Approximate values from a learned model:

[ML-r2SCAN shifted to the HSE06 gap] Cd4O3(OH)2 (P-3m1): predicted onset above band gap = 0.435 eV
[ML-r2SCAN+rVV10 shifted to the HSE06 gap] (O2)Sb(Cl2)F6 (P-1): predicted onset above band gap = 0.042 eV